{"formula": "triclinic AuRu(SO4)2", "sg": "P-1", "xc": "ML-r²SCAN", "elastic constant (C66) [GPa]": 24}
{"formula": "monoclinic Y2TiTe4", "sg": "C2/m", "xc": "ML-r2SCAN+rVV10", "elastic constant (C66) [GPa]": 28}
{"formula": "tetragonal Rh2NiInB", "sg": "P4/mmm", "xc": "ML-r²SCAN", "elastic constant (C66) [GPa]": 73}
{"formula": "tetragonal BaNiSi3", "sg": "P4/mmm", "xc": "ML-r²SCAN", "elastic constant (C66) [GPa]": 59}
{"formula": "orthorhombic Ba3InAs3", "sg": "Pnma", "xc": "ML-r²SCAN", "elastic constant (C66) [GPa]": 22}
{"formula": "tetragonal Ti5W3", "sg": "P4/mmm", "xc": "ML-r²SCAN", "elastic constant (C66) [GPa]": 37}
{"formula": "LaMn4Fe5", "sg": "P4/mmm", "xc": "ML-r²SCAN", "elastic constant (C66) [GPa]": 57}
{"formula": "tetragonal GdBiV2O8", "sg": "I-4m2", "xc": "ML-r²SCAN", "elastic constant (C66) [GPa]": 13}
{"formula": "monoclinic V4GeAl3", "sg": "C2/m", "xc": "ML-r²SCAN", "elastic constant (C66) [GPa]": 113}
{"formula": "SrZnO2", "sg": "Cmc21", "xc": "ML-r²SCAN", "elastic constant (C66) [GPa]": 40}
{"formula": "orthorhombic La2InPt3", "sg": "Fmmm", "xc": "ML-r²SCAN", "elastic constant (C66) [GPa]": 19}
{"formula": "monoclinic Cu2SiF8", "sg": "C2/m", "xc": "ML-r²SCAN", "elastic constant (C66) [GPa]": 12}